# Machine-learning estimates for possibly hypothetical materials

Zn$_{0.6}$Ga$_{0.27}$Zr$_{0.13}$O$_{1.265}$ glass was studied in ML-r2SCAN+rVV10 (remark: a learned potential made the glass), where its formation energy equals -2.0 eV/atom.
Mn$_6$GaCu$_4$F$_{18}$ (R-3, No. 148) was studied in ML-r2SCAN, where its shear modulus equals 19 GPa.
Within ML-r2SCAN+rVV10, Rb$_2$NaAsS$_4$ (Fddd, No. 70) is found to have an energy of formation of -1.0 eV per atom.
CsSrRhF$_6$ (Imma, No. 74) was studied in ML-r2SCAN, where its mean electron mass equals 2.0 electron masses.
Within ML-r2SCAN, Ba₆LaScBi₆ (Pna2₁, no. 33) is found to have a mean lattice thermal conductivity with one isotope of each element at 300 K by the Boltzmann equation in r2SCAN of 0.6 W/(m K).
Sr2AuBi (Fm-3m) was studied in ML-HSE06, where its electronic permittivity equals 23.
Within ML-HSE06 on a learned potential's paths, Si migration by the interstitial mechanism in Mg2Si (Fm-3m) (path: the easiest) is found to have a migration barrier of 1.2 eV.
Within ML-r2SCAN+rVV10, C$_9$H$_{10}$BrNO$_4$S (1-12) (P-1, No. 2) (from the bulk band edges) is found to have an ionization potential of 6.2 eV.
Within ML-r2SCAN+rVV10, LaBi$_2$Al$_5$S$_{12}$ (010) (Imma, No. 74) is found to have an ionization potential of 6.1 eV.
Within ML-r2SCAN, W$_6$RuC$_7$ (R3m, No. 160) is found to have a shear modulus of 249 GPa.
Rb2LuNaBr6 (Fm-3m) was studied in ML-r2SCAN+rVV10, where its hole mass equals 1.7 m_e.
FrK$_2$Mn$_2$F$_7$ (I4/mmm, No. 139) was studied in ML-r2SCAN+U and HSE06, where its electronic permittivity equals 2.2.
Within ML-r2SCAN, Bi$_3$Au$_4$ (Immm, No. 71) is found to have an energy of formation of 0.0 eV per atom.
Within ML-HSE06, HGaCr$_2$O$_8$ (P-3m1, No. 164) is found to have a predicted band gap of 3.7 eV.
Within ML-r2SCAN+rVV10, P3121 GeO2(10-11) on F-43m SiC(110) (remark: this method failed a lab check) is found to have a work of separation of 2.6 J/m².
Cs$_{10}$P$_2$Te$_3$ (Cmmm, No. 65) was studied in ML-r2SCAN, where its predicted band gap equals 0.4 eV.
Within ML-r2SCAN and HSE06, Sr$_2$LaPaN$_4$ (P2/m, No. 10) is found to have an electronic permittivity of 6.5.
The point defect Va$_{\mathrm{O}}^{0}$ in AlO(NO$_3$) (I-4, No. 82) (at the O-rich extreme) was studied in ML-r2SCAN, where its defect formation energy equals 1.8 eV.
Within ML-r2SCAN, Mg$_2$InBi$_2$ (P-3m1, No. 164) is found to have a plasma frequency of 4.1 eV.
the Ti$_2$AlN/Ge (001) interface was studied in ML-r2SCAN, where its interface energy equals -0.3 J/m².
the CdSe/ZnCdSe (Zn fraction 0.0625) heterojunction on a (001) InP substrate was studied in ML-HSE06+SOC (remark: this method failed a lab check), where its electron barrier from the first layer into the second equals 0.0 eV.
Within ML-r2SCAN+rVV10 with HSE06 band edges, F-43m GaP(100) on Fm-3m KF(100) is found to have a valence offset (film less substrate) of 5.2 eV.
TeOF$_3$ (Cm, No. 8) was studied in ML-r2SCAN+U+rVV10 and HSE06, where its static permittivity equals 11.
Within ML-r2SCAN, FeGa$_2$Cu (210) (P4/mmm, No. 123) is found to have a work function of 4.5 eV.
Within ML-r2SCAN with HSE06 band edges, Au5Sn on AlN(10-10) (remark: this method failed a lab check) is found to have an electron barrier of 2.8 eV.
Ge3MoN4 (R-3m) was studied in ML-r2SCAN, where its predicted band gap equals 0.0 eV.
Y$_4$GeS$_2$ (Cmcm, No. 63) was studied in ML-r2SCAN, where its shear modulus equals 43 GPa.
the Hg$_{0.5625}$Cd$_{0.375}$Mg$_{0.0625}$S/ZnMgSe (Zn fraction 0.9375) heterojunction on a (001) GaAs substrate was studied in ML-HSE06+SOC (remark: this method failed a lab check), where its hole barrier from the first layer into the second equals -0.1 eV.
Within ML-r2SCAN+rVV10 with HSE06 band edges, monolayer PtTe2 on Ru(10-11) (remark: this method failed a lab check) is found to have an electron barrier of 1.1 eV.
Zr$_{0.42}$Zn$_{0.22}$Se$_{0.36}$ glass was studied in ML-r2SCAN (remark: a learned potential made the glass), where its static dielectric constant equals 19.
Within ML-r2SCAN with HSE06 band edges, the point defect F$_{\mathrm{O}}$ in Sc$_3$Ga$_5$O$_{12}$ (Ia-3d, No. 230) (in the growth regime where the defect forms most readily) (remark: further charges may be stable) is found to have a formation energy with Fermi level in mid gap of -0.1 eV.
Within ML-r2SCAN, the (010) surface of Sc3SeS3 (Cm) is found to have a surface energy of 0.6 J/m².